OPdSc₃ [#63]; ML-r²SCAN; average interband ε₂ between 800 and 2500 nm 30.2
Be₄C₈Co₁₂Fe₁₂Ti₃ [#88]; ML-r²SCAN; average interband ε₂ between 800 and 2500 nm 40.8
B₄Ir₄Sc [#137]; ML-r²SCAN; average interband ε₂ between 800 and 2500 nm 28.1
Cr₂Hf₂PdS₇ [#227]; ML-r²SCAN; average interband ε₂ between 800 and 2500 nm 7.7